Machine-learning estimates, not calculations

Formula & Functional & Remark & Result \\
\hline
OsO2(101) (rutile structure)–Al(111) interface & ML-r²SCAN+rVV10 & this method has passed no lab check, and failed one on pairs that react & work of separation (WoS) 3.26 J/m² \\
MgAl2Se4(0001) [R-3m]/BaCu2S2(101) [Pnma] interface & ML-r²SCAN+rVV10 & - & work of interfacial separation 0.25 J/m² \\
HfZrO4(10-2) [P21] [ferroelectric hafnia (210)]/GaPO4(10-10) [P3121] interface & ML-r²SCAN+rVV10 & - & work of interfacial separation 1.44 J/m² \\
R-3m Bi(0001) on P-3m1 La2O3(0001) & ML-r²SCAN+rVV10 & this method failed a lab check: work of separation & work of interfacial separation 0.34 J/m² \\
BeTe(110) [F-43m]/Rb2PbCl6(110) [Fm-3m] interface & ML-r²SCAN+rVV10 & - & work of interfacial separation 0.71 J/m² \\
Fm-3m K2O(111) on P63/mmc K3Sb(10-10) & ML-r²SCAN+rVV10 & - & work of interfacial separation 0.3 J/m² \\
TiW(100) [Fd-3m] [bcc (100)]/CuPN2(101) [I-42d] interface & ML-r²SCAN+rVV10 & this method failed a lab check: work of separation & work of interfacial separation 4.48 J/m² \\
Ti3AlC(111) [Pm-3m]/CsAgO(101) [I4/m] interface & ML-r²SCAN+rVV10 & this method failed a lab check: work of separation & work of interfacial separation 0.97 J/m² \\
Ni3C(01-12) [R-3c]/PtTe(0001) [R-3m] interface & ML-r²SCAN+rVV10 & - & work of interfacial separation 2.2 J/m² \\
V2O5(001) [P21/m]/HfGeO4(112) [I41/a] interface & ML-r²SCAN+rVV10 & - & work of interfacial separation 0.59 J/m² \\
ZrSiS(001) [P4/nmm]/ErSb(100) [Fm-3m] interface & ML-r²SCAN+rVV10 & - & work of interfacial separation 0.58 J/m² \\
PmPo(100) [Fm-3m]/Ga2Te5(101) [I4/m] interface & ML-r²SCAN+rVV10 & this method failed a lab check: work of separation & work of interfacial separation 0.96 J/m² \\
LaCu2(10-11) [P6/mmm]/HoHg(111) [Pm-3m] interface & ML-r²SCAN+rVV10 & - & work of interfacial separation 2.18 J/m² \\
LaOBr(001) [P4/nmm]/TiCoSb(100) [F-43m] interface & ML-r²SCAN+rVV10 & - & work of interfacial separation 0.88 J/m² \\
I-42m V3S(100) on Fm-3m InTe(110) & ML-r²SCAN+rVV10 & - & work of interfacial separation 2.1 J/m² \\
ZrSiS(001) [P4/nmm]/Fe3Al2Si4(001) [Cmcm] interface & ML-r²SCAN+rVV10 & - & work of interfacial separation 1.61 J/m² \\